# Approximate values from a learned model for real and hypothetical materials (not first-principles results)

compound	space group	system	functional	remark	transition level above valence band (0/-1) [eV]
WS2	R3m	V on W's site	ML-r²SCAN+rVV10 with HSE06 band edges	further charges may be stable	0.09
BaSn₂Si₂O₇	#31	missing Si atom	ML-r²SCAN with HSE06 band edges	further charges may be stable	1.46